- single-layer ZrNCl supported on Rh(100): ML-r²SCAN+rVV10 with HSE06 band edges (remark: this method failed a lab check) n-SBH 0.2 eV
- monolayer PtTe2 on ZrN(100): ML-r²SCAN+rVV10 with HSE06 band edges (remark: this method failed a lab check) n-SBH 0.6 eV
- monolayer WS2 on ZrN(100): ML-r²SCAN+rVV10 with HSE06 band edges (remark: this method failed a lab check) n-SBH 0.2 eV
- single-layer TiS3 supported on Cd(10-10): ML-r²SCAN+rVV10 with HSE06 band edges (remark: this method failed a lab check) n-SBH 0.2 eV
- monolayer WSSe (S side down) on Cu(111): ML-r²SCAN+rVV10 with HSE06 band edges (remark: this method failed a lab check) n-SBH 0.4 eV
- single-layer BiOCl supported on Sb(0001): ML-r²SCAN+rVV10 with HSE06 band edges (remark: this method failed a lab check) n-SBH 0.0 eV
- single-layer MoSSe (S side down) supported on VN(100): ML-r²SCAN+rVV10 with HSE06 band edges (remark: this method failed a lab check) n-SBH 0.2 eV
- single-layer InSe supported on Cd(10-10): ML-r²SCAN+rVV10 with HSE06 band edges (remark: this method failed a lab check) n-SBH 0.1 eV
- monolayer ZrSe2 on TiSe2: ML-r²SCAN+rVV10 with HSE06 band edges (remark: this method failed a lab check) n-SBH 0.5 eV
- single-layer WSSe (S side down) supported on Ta(111): ML-r²SCAN+rVV10 with HSE06 band edges (remark: this method failed a lab check) n-SBH 0.7 eV
- monolayer InSe on RuAl(110): ML-r²SCAN+rVV10 with HSE06 band edges (remark: this method failed a lab check) n-SBH 0.8 eV
- single-layer MoS2 supported on Pd(100): ML-r²SCAN+rVV10 with HSE06 band edges (remark: this method failed a lab check) n-SBH 0.9 eV